Rough figures, taken from calculations and perturbed at random.

Approximate r²SCAN (VASP, on a learned potential's structure, coarse mesh) puts the average segregation energy per defect for a Σ = 11 (113) grain boundary in iridium modeled in a 2-fold cell with an interstitial nitrogen impurity at site 1 at about 0.11 eV.
Property: average segregation energy per defect; system: a 3-fold supercell of the tungsten Σ3(112) grain boundary with fluorine and silicon at interstitial positions 1 and 3, respectively, and sulfur replacing the compressed host atom; approximate r²SCAN (Ansatz, on a learned potential's structure, mesh ang: 24) value: about -0.5 eV.
Here the average segregation energy per defect for a Σ3(111) tungsten grain boundary in its second configuration, with the compressed atomic site left vacant is given by approximate r²SCAN (Ansatz, on a learned potential's structure, mesh ang: 32, spin orbit: True) as -4.49 eV.
Estimated average segregation energy per defect for a Σ5(310) grain boundary in Co with S at interstitial site 1 and B at interstitial site 3 (approximate r²SCAN (Ansatz)): about -1.91 eV.
Note on the C-doped Ru (11-24) GB (model 2, interstitial site 3): average segregation energy per defect with approximate r²SCAN is about -1.34 eV.
Approximate r²SCAN puts the average segregation energy per defect for a Σ5(310) grain boundary in Cu with S in hole 1 and O for its roomy atom at -1.25 eV.
The value we adopt for the approximate r²SCAN (Ansatz, mesh ang: 32) average segregation energy per defect of a Σ9(114) grain boundary in Co, second form, with C in hole 1 and C in hole 3 is -1.0 eV.
For a Σ13(320) grain boundary in Mo (second structure) with C at interstitial site 1, we find the approximate r²SCAN average segregation energy per defect to be about -2.6 eV.
Our approximate r²SCAN (Ansatz, on a learned potential's structure, mesh ang: 32) estimate of the average segregation energy per defect for a (10-14) grain boundary in Ru, second form, with C in hole 2 and C in hole 3 and C for its tight atom is -0.80 eV.
